Estimates for ideal, clean interfaces

According to ML-estimated r²SCAN+rVV10, hexagonal TaB₂(101̄1) covered by orthorhombic Pd₃S(110) has a work of separation of 2.58 J/m².
According to ML-estimated r²SCAN+rVV10, I4/mmm In(110) on P-3m1 SiTe2(0001) has a work of separation of 0.67 J/m².
At the ML-estimated r²SCAN+rVV10 level, cubic KTaO₃(110) covered by orthorhombic PdSe₂(001) shows a work of separation of 0.37 J/m².
At the ML-estimated r²SCAN+rVV10 level, orthorhombic RuAl₂(001) covered by rhombohedral KNO₃(112̄0) shows a work of separation of 0.75 J/m².
According to ML-estimated r²SCAN+rVV10, Pm-3m HfRu(100) on P4/mmm K2PdCl4(111) (remark: this method failed a lab check: work of separation) has a work of separation of 2.65 J/m².
According to ML-estimated r²SCAN+rVV10, orthorhombic SrCaSn(001) covered by rhombohedral KErTe₂(0001) has a work of separation of 0.58 J/m².
At the ML-estimated r²SCAN+rVV10 level, cubic NaCl(100) covered by orthorhombic ZrGe(110) (remark: this method failed a lab check: work of separation) shows a work of separation of 0.43 J/m².
According to ML-estimated r²SCAN+rVV10, tetragonal HfSiO₄(101) covered by hexagonal C(0001) (remark: this method failed a lab check: work of separation) has a work of separation of 0.39 J/m².
According to ML-estimated r²SCAN+rVV10, orthorhombic BiVO₄(010) covered by hexagonal Ru(0001) (remark: this method failed a lab check: work of separation) has a work of separation of 1.36 J/m².
According to ML-estimated r²SCAN+rVV10, cubic BaZrO₃(100) covered by tetragonal LaSF(001) has a work of separation of 1.08 J/m².
At the ML-estimated r²SCAN+rVV10 level, tetragonal AgGaSe₂(110) covered by tetragonal TiAl(001) (remark: this method failed a lab check: work of separation) shows a work of separation of 3.04 J/m².
According to ML-estimated r²SCAN+rVV10, P-3m1 SnS2(0001) on F-43m BP(110) has a work of separation of 0.26 J/m².